| compound | theory | remark | barrier height for holes going from the first layer to the second layer [eV] |
|---|---|---|---|
| Ba0.5Sr0.5Ti0.5Ge0.5O3/LaScO3 (substrate: KTa0.25Sb0.75O3(001)) | an ML model of a dielectric-dependent hybrid + spin-orbit coupling | this method failed a lab check | 0.08 |
| KTa0.25Nb0.75O3/AgNbO3 (substrate: KTa0.25Nb0.75O3(001)) | an ML model of a dielectric-dependent hybrid + spin-orbit coupling | this method failed a lab check | -0.73 |
| SrTiO3/K0.5Na0.5NbO3 on LaScO3(001) | an ML model of a dielectric-dependent hybrid + spin-orbit coupling | this method failed a lab check | 0.14 |
| KTa0.25Nb0.75O3/K0.5Na0.5NbO3 (substrate: SrHfO3(001)) | an ML model of a dielectric-dependent hybrid + spin-orbit coupling | this method failed a lab check | -0.02 |
| PbSnO3/Sr0.5Pb0.5TiO3 on BaTiO3(001) | an ML model of a dielectric-dependent hybrid + spin-orbit coupling | this method failed a lab check | -0.44 |
| Sr0.5Pb0.5HfO3/PbZr0.5Sn0.5O3 on PbZr0.5Ti0.5O3(001) | an ML model of a dielectric-dependent hybrid + spin-orbit coupling | this method failed a lab check | 0.20 |
| KNbO3/K0.5Ag0.5SbO3 (substrate: Ba0.5Ca0.5Hf0.5Ti0.5O3(001)) | an ML model of a dielectric-dependent hybrid + spin-orbit coupling | this method failed a lab check | -0.38 |
| SrZrO3/PbSnO3 (substrate: LaAl0.5Y0.5O3(001)) | an ML model of a dielectric-dependent hybrid + spin-orbit coupling | this method failed a lab check | -0.96 |